Estimates, from a fitted model

# ML-estimated bulk modulus [GPa]
Nd6Cs2CdO8Te3 = 61
Rh5Ce = 187
Sn4In9Tb11 (Cmmm, no. 65) = 66
Fe4EuCsSb4 = 39.4
RuAg2O3 = 121
Ir9Fe2Li = 281
ZnKN2 (C2/m, no. 12) = 39.9
Na9Cu2O7 = 53
Ca2Sb2Te3O2 = 39.1
Pt2CdO3 (Pnma, no. 62) = 193
Al24Na4 = 60
LaMn0.32Ga0.68O3 (Pnma, no. 62) = 161
Cr2C = 242
AgH (P63mc, no. 186) = 54
Be2Pr2O5 = 160
Zn(ClN3)2 = 10.2
MnSbS3 = 35.9
PtRuCaO5 = 119
Zr2.67Ni2Sn0.33 = 133
Co3Cr4N6O24 = 55
NdZnAsO0.9F0.1 = 84
Sn3Ge2Cl20 = 8.7
Fe7TaTe9O28 = 51
Ce2SAs2 = 75